Surrogate-model predictions

Within ML-r2SCAN+rVV10, PtCoO₂(011̄2)/monoclinic HfO₂(111̄) (remark: this method failed a lab check: work of separation) is found to have a work of separation (WoS) of 1.4 J m⁻².
Within ML-r2SCAN+rVV10, V₃Si(110)/AgSbF₆(110) (remark: this method failed a lab check: work of separation) is found to have a work of separation (WoS) of 4.4 J m⁻².
Within ML-r2SCAN+rVV10, the NiGe(111) (MnP structure)–Cr(110) interface (remark: this method has passed no lab check, and failed one on pairs that react) is found to have an interfacial cleavage energy of 3.7 J m⁻².
Sn(110)/SrMg(100) was studied in ML-r2SCAN+rVV10, where its work of separation (WoS) equals 1.8 J m⁻².
Ru(101̄1)/CuMnAs(100) was studied in ML-r2SCAN+rVV10, where its work of separation (WoS) equals 3.9 J m⁻².
SrRuO₃(010)/Mo(100) was studied in ML-r2SCAN+rVV10, where its work of separation (WoS) equals 4.6 J m⁻².
Within ML-r2SCAN+rVV10, Ti₂GaN(0001)/Sb₂Te₃(0001) (remark: this method failed a lab check: work of separation) is found to have a work of separation (WoS) of 2.2 J m⁻².
CoB(110)/AlInP₂(112) [zincblende (110)] was studied in ML-r2SCAN+rVV10 (remark: this method failed a lab check: work of separation), where its work of separation (WoS) equals 2.9 J m⁻².
Al(100)/Co₂MnAl(111) was studied in ML-r2SCAN+rVV10, where its work of separation (WoS) equals 4.2 J m⁻².
Within ML-r2SCAN+rVV10, MgI₂(0001)/K₂SiF₆(111) is found to have a work of separation (WoS) of 0.2 J m⁻².
Within ML-r2SCAN+rVV10, P42/mnm ZnSb2O6(100) on Pm-3m RbCaF3(100) is found to have a work of separation (WoS) of 0.8 J m⁻².
Within ML-r2SCAN+rVV10, I4/mmm Y2BiO2(101) on P-31m Ta2N(11-2-1) is found to have a work of separation (WoS) of 1.8 J m⁻².
BaAg₂(011)/Ba₃P₄(100) was studied in ML-r2SCAN+rVV10 (remark: this method failed a lab check: work of separation), where its work of separation (WoS) equals 0.9 J m⁻².
Within ML-r2SCAN+rVV10, Fm-3m Au(110) on Cmcm ZrSi2(021) is found to have a work of separation (WoS) of 2.6 J m⁻².
CuAl(001)/TiAl(001) was studied in ML-r2SCAN+rVV10, where its work of separation (WoS) equals 4.7 J m⁻².
Within ML-r2SCAN+rVV10, MgPd(111)/YI₃(0001) (remark: this method failed a lab check: work of separation) is found to have a work of separation (WoS) of 0.6 J m⁻².